Surrogate-model predictions

Q: What does surrogate r²SCAN+rVV10 give for Pm-3m SrMg(100) on P-3m1 BaMg2Sb2(0001) (remark: this method failed a lab check: work of separation)?
A: The ideal work of separation (W_sep) is 1.1 J/m².